Surrogate-model predictions

surrogate HSE06 gives C at a site normally held by Zr as a nearest neighbour of Ga occupying one Zr site in monoclinic ZrO2 (P21/c) (remark: shallow levels aren't counted) a transition level above valence band (-1/-3) of 4.34 eV.
ML-HSE06 gives B at a site normally held by C as a nearest neighbour of a single Te atom replacing C in 4H-SiC a fixed-charge binding energy for B_C(-1) + Te_C(0) → B_C–Te_C(-1) of 0.42 eV.
estimated HSE06 gives Ag on Si's site next to Pt on Si's site in diamond cubic Si (Fd-3m) a complex binding energy, Ag_Si(0) + Pt_Si(+1) → Ag_Si–Pt_Si(+1) of 1.46 eV.
estimated HSE06 gives O replacing an Al atom next to an extra, interstitial Fe atom in θ-Al2O3 (remark: shallow levels aren't counted) a +3/+2 thermodynamic level (from VBM) of 0.79 eV.
ML-HSE06 gives B on C's site next to interstitial Cr in diamond a binding energy for B_C(-1) + Cr_i(+2) → B_C–Cr_i(+1) of 2.95 eV.
surrogate HSE06 gives a complex of lutetium substituting for hafnium and an extra, interstitial oxygen atom in polar orthorhombic HfO2 (remark: shallow levels aren't counted) a transition level above valence band (+2/+1) of 0.52 eV.
ML-estimated HSE06 predicts that substitutional Ga on the O site and a single F interstitial side by side in bixbyite In2O3 (Ia-3) has a neutral complex dissociation energy of 2.36 eV.
ML-estimated HSE06 predicts that the Be_B-Ta_B pair in c-BN has a binding energy of the pair in charge state +1 of 1.53 eV.
surrogate HSE06 gives the 1NN complex of an extra Cu atom between lattice sites with F at an interstitial site in α-quartz SiO2 (P3221) (remark: shallow levels aren't counted) an energy of the +1/0 transition above the valence band top of 2.53 eV.
ML-predicted HSE06 predicts that the Ca_Ga-Na_i pair in wurtzite GaN (remark: shallow levels aren't counted) has a E(+1/0) − E_VBM of 0.19 eV.
estimated HSE06 predicts that the first-neighbour pair formed by the Al vacancy and a single Al vacancy in 2H-AlN (remark: shallow levels aren't counted) has an energy of the 0/-1 transition above the valence band top of 2.09 eV.
ML-estimated HSE06 gives the Nb_Si-Sb_Si pair in β-Si3N4 (P63/m) a complex binding energy with E_F at mid-gap of 0.01 eV.